Estimates for ideal, clean interfaces

estimated r²SCAN+rVV10 run on Ba₃P₄(010) covered by PdHg(101) (remark: this method failed a lab check: work of separation) finished: ideal work of separation (W_sep) = 1.06 J/m2
estimated r²SCAN+rVV10 run on Fm-3m LiF(100) on Fm-3m BaTe(100) finished: ideal work of separation (W_sep) = 0.28 J/m2